Values estimated by a neural network for known or invented materials:

ML-r²SCAN run on Sr15Ni5O24 (space group Pmmm, No. 47) finished: K_0 = 109 GPa
ML-r2SCAN+rVV10 run on CdTiO3 (space group R-3) finished: isotopically pure average lattice thermal conductivity at 300 K (r2SCAN, BTE) = 6.7 W/m-K